Surrogate-model predictions

| Formula | Space group | Case | Functional | Remark | Result |
|---|---|---|---|---|---|
| wurtzite AlN | P6_3mc, no. 186 | Mn–N complex (Mn_Al–N_i) | ML-estimated HSE06 | shallow levels aren't counted | transition level above valence band (-1/-2) 3.85 eV |
| ZB GaAs | - | W–Zn complex (W_Ga–Zn_Ga) | ML-predicted HSE06 | shallow levels aren't counted | transition level above valence band (+1/0) 0.67 eV |
| ferroelectric orthorhombic HfO2 | - | Al–N complex (Al_Hf–N_i) | ML-HSE06 | shallow levels aren't counted | transition level above valence band (-1/-2) 3.08 eV |
| Si2N2O | Cmc21 | Cl on N's site next to F on O's site | ML-HSE06 | shallow levels aren't counted | transition level above valence band (+1/-1) 4.35 eV |
| wurtzite BeO | P63mc | Mo on Be's site next to Si on Be's site | ML-HSE06 | shallow levels aren't counted | transition level above valence band (+2/0) 5.87 eV |
| wurtzite GaN | - | Mn–Si complex (Mn_Ga–Si_N) | ML-HSE06 | shallow levels aren't counted | transition level above valence band (-1/-2) 3.03 eV |
| 4H-SiC | P63mc | interstitial F next to interstitial Na | surrogate HSE06 | shallow levels aren't counted | transition level above valence band (+2/0) 0.57 eV |
| beta-Si3N4 | - | Ga–Sc complex (Ga_Si–Sc_Si) | ML-predicted HSE06 | shallow levels aren't counted | transition level above valence band (0/-1) 0.66 eV |
| cubic Sc2O3 | Ia-3 | Li on Sc's site next to interstitial Na | ML-estimated HSE06 | shallow levels aren't counted | transition level above valence band (+1/-1) 0.87 eV |
| 2H-WSe2 | P63/mmc | As on W's site next to interstitial F | ML-predicted HSE06 | shallow levels aren't counted | transition level above valence band (-1/-2) 0.72 eV |
| HfZrO4 | Pc | Al on Zr's site next to Br on O's site, an ordered alloy | estimated HSE06 | shallow levels aren't counted | transition level above valence band (0/-2) 5.27 eV |
| CaF2 | Fm-3m | Mo on Ca's site next to a vacancy of F | estimated HSE06 | shallow levels aren't counted | transition level above valence band (+3/+2) 3.75 eV |
| zincblende ZnS | - | Mo–H complex (Mo_Zn–H_i) | ML-HSE06 | shallow levels aren't counted | transition level above valence band (+1/0) 1.96 eV |
| ZnTe | F-43m, no. 216 | Al–Sn complex (Al_Zn–Sn_Zn) | surrogate HSE06 | shallow levels aren't counted | transition level above valence band (+3/+1) 0.64 eV |
| ZB InP | - | C–Sr complex (C_P–Sr_In) | ML-predicted HSE06 | shallow levels aren't counted | transition level above valence band (+1/0) 0.01 eV |
| ZrSiO4 | I4_1/amd, no. 141 | In–Y complex (In_Zr–Y_Zr) | estimated HSE06 | shallow levels aren't counted | transition level above valence band (+1/0) 0.11 eV |
| cubic BAs | F-43m | O on As's site next to interstitial Mn | estimated HSE06 | shallow levels aren't counted | transition level above valence band (0/-1) 1.69 eV |
| tetragonal GeO2 | - | Sr–H complex (Sr_Ge–H_i) | surrogate HSE06 | shallow levels aren't counted | transition level above valence band (0/-1) 1.11 eV |
| β-Ga2O3 | C2/m | As on O's site next to a vacancy of Ga | estimated HSE06 | shallow levels aren't counted | transition level above valence band (+2/+1) 2.52 eV |
| h-BN | P6_3/mmc, no. 194 | Be–Cr complex (Be_B–Cr_i) | ML-HSE06 | shallow levels aren't counted | transition level above valence band (0/-1) 4.98 eV |
| MgO | Fm-3m, no. 225 | Co–N complex (Co_i–N_i) | estimated HSE06 | shallow levels aren't counted | transition level above valence band (+3/+2) 1.12 eV |
| wurtzite ZnO | - | S–Mn complex (S_O–Mn_i) | ML-HSE06 | shallow levels aren't counted | transition level above valence band (+3/+2) 0.64 eV |
| sapphire (Al2O3) | - | K–K complex (K_Al–K_i) | ML-predicted HSE06 | shallow levels aren't counted | transition level above valence band (+3/+2) 0.04 eV |
| diamond cubic Si | Fd-3m, no. 227 | Pd–Cu complex (Pd_Si–Cu_i) | estimated HSE06 | shallow levels aren't counted | transition level above valence band (+1/0) 0.48 eV |
| GaSb-I | - | Cl–Ni complex (Cl_i–Ni_i) | ML-predicted HSE06 | shallow levels aren't counted | transition level above valence band (+1/-1) 0.36 eV |
| zincblende GaP | F-43m, no. 216 | Br–Te complex (Br_P–Te_P) | surrogate HSE06 | shallow levels aren't counted | transition level above valence band (+2/+1) 1.23 eV |
| diamond (C) | - | As–Se complex (As_C–Se_C) | ML-predicted HSE06 | shallow levels aren't counted | transition level above valence band (+2/+1) 1.41 eV |
| c-In2O3 | - | Al–Si complex (Al_In–Si_O) | ML-predicted HSE06 | shallow levels aren't counted | transition level above valence band (+6/+4) 1.41 eV |